Estimates, from a fitted model

For each compound: ML-estimated smallest direct gap [electron volts]; ML-estimated formation enthalpy [eV/atom]; ML-estimated bulk modulus B [gigapascals]; ML-estimated highest optical mode frequency [cm^-1]
Ta0.5Hf0.3N0.5O1.7 is 3.24 -2.63 160 1000
KSb5Se8 is 1.14 -0.39 27 220
RhSi3P3 is 1.79 -0.52 130 510
Ni0.95Eu0.05WO4 is 2.89 -1.99 170 910
Sr3.08La0.92As3 is 1.18 -1.40 47 200
O0.7S0.3 is 4.74 -1.18 7.9 1400
Ge0.73Sn0.27S is 1.45 -0.41 37 320
Na5ReN4 is 3.26 -0.39 43 930